Estimated by a model fitted to DFT

[surrogate HSE06] wurtzite AlN, complex of As on the N site and a missing Al atom (remark: shallow levels aren't counted): position of the +2/+1 level above the VBM = 1.46 eV
[ML-estimated HSE06] orthorhombic Si2N2O, As_O substitution paired with Sb in place of one Si atom (remark: shallow levels aren't counted): ε(+2/+1) above the valence band maximum = 0.22 eV